Estimates for ideal, clean interfaces

Calculations on Pnma Co2Si(101) on Cmcm Nb2B3(010) with estimated r2SCAN+rVV10 yield an interface separation energy of 4.98 J/m2.
Calculations on ScNbO4(010) (P2/c)/HfO2(100) (Pca2_1) with estimated r2SCAN+rVV10 yield an interface separation energy of 2.8 J/m2.
Calculations on Nb3Au(100) (Pm-3n)/HfO2(001) (P4_2/nmc) with estimated r2SCAN+rVV10 (remark: this method failed a lab check: work of separation) yield an interface separation energy of 2.26 J/m2.
Calculations on ZrO2(100) (Pca2_1)/Ca2Si(011) (Pnma) with estimated r2SCAN+rVV10 yield an interface separation energy of 1.29 J/m2.